Crystal, Space group, Method, Absorption coefficient at 589 nm from direct transitions [per μm]
Na2MnBr2F2, Cmmm, ML-r2SCAN+U+rVV10 shifted to the HSE06 gap, 0.0
YH2C3N3, Ibca, ML-r2SCAN shifted to the HSE06 gap, 0.0
Mg2AsI, I-42d, ML-r2SCAN+rVV10 shifted to the HSE06 gap, 0.0
Cs2CdFe(CN)6, Fm-3m, ML-r2SCAN shifted to the HSE06 gap, 0.0
Li2SnMgCl6, R3, ML-r2SCAN+rVV10 shifted to the HSE06 gap, 0.0
Rb5TlCl6, C2/m, ML-r2SCAN shifted to the HSE06 gap, 0.0
Ca6VP5, P63/mcm, ML-r2SCAN shifted to the HSE06 gap, 16.0
KAgScI6, C2, ML-r2SCAN+rVV10 shifted to the HSE06 gap, 13.7
Na3TiO3(NH2), P-1, ML-r2SCAN shifted to the HSE06 gap, 0.0
C6H6O2Te, P21/c, ML-r2SCAN+rVV10 shifted to the HSE06 gap, 0.0
Sr4HfTi3O12, P3m1, ML-r2SCAN shifted to the HSE06 gap, 0.0
Cs2MnBiP3O11, P21/c, ML-r2SCAN shifted to the HSE06 gap, 0.0
MgHg3O4, P-1, ML-r2SCAN shifted to the HSE06 gap, 0.0
K4Rb2Si6O15, C2/c, ML-r2SCAN shifted to the HSE06 gap, 0.0
KNbZnO4, Amm2, ML-r2SCAN shifted to the HSE06 gap, 0.0
Tm(OH)2F, Pnma, ML-r2SCAN+rVV10 shifted to the HSE06 gap, 0.0
SrCa2Bi2O9, P321, ML-r2SCAN shifted to the HSE06 gap, 0.0
Cs2TlScF6, Fm-3m, ML-r2SCAN shifted to the HSE06 gap + SOC, 0.0
Sr5P3F, P63/mcm, ML-r2SCAN shifted to the HSE06 gap, 4.9
Ca3Ge2O5(OH)4, C2/m, ML-r2SCAN+rVV10 shifted to the HSE06 gap, 0.0
FeRh15O24, Pc, ML-r2SCAN+U shifted to the HSE06 gap, 0.6
Ca2NAt, I4/mmm, ML-r2SCAN+rVV10 shifted to the HSE06 gap, 0.1
Ti5H12N8O8, I-4, ML-r2SCAN+rVV10 shifted to the HSE06 gap, 0.0
C32H22F2P6NiTe4, P-1, ML-r2SCAN+rVV10 shifted to the HSE06 gap, 0.0